Estimates, from a fitted model

Columns: ML-estimated volume per atom [Å³]; ML-estimated thermal conductivity [W m⁻¹ K⁻¹]; ML-estimated shear modulus [gigapascals]; ML-estimated Debye temperature [kelvin]
P0.75N0.25Cl5: 27.1, 1.0, 4.07, 160
SrN2O4: 13.93, 2.0, 13.9, 280
CsZn2Mo2HO8: 16.72, 1.7, 16.1, 250
CsMnH2OF4: 14.21, 1.1, 10.9, 220
Pb2CuGaO3S: 16.41, 1.2, 32.8, 250
Al2H14C4O5N2: 9.12, 2.4, 11.9, 410
Ba2ZnH6O6: 11.25, 1.6, 20.5, 310
Ce3BaSb5: 31.8, 0.9, 28.9, 200
SCl4O15: 14.82, 1.6, 7.1, 230
Sc5In3 (P6_3/mcm): 23.5, 3.0, 37.3, 280
P2NbO: 14.51, 8, 79, 470
NdCd2Au2 (I4/mmm): 21.8, 27, 24.9, 170
LuWClO4 (C2/m): 17.03, 2.9, 26.7, 250
LuPd2: 17.68, 25, 50, 240
Yb2Te2W2O13: 13.64, 2.1, 42.2, 320
TePd2O3F2: 13.81, 2.7, 24.3, 260
Dy2Mn16Os7: 14.08, 5.0, 88, 360
LiCaAsO4: 12.62, 3.5, 39.2, 470
H7HoO8P2Te2: 13.30, 1.4, 13.0, 260
Ir5Si3: 13.58, 16, 105, 310
Yb5Cu4P14: 17.62, 4.0, 45.9, 330
Ca5Er2ZrAl2O13 (P6_3/mmc): 13.16, 1.8, 69, 510
Cd7MnTe8: 32.9, 1.7, 13.4, 150
Gd2NaIrO6: 12.52, 3.0, 49.4, 360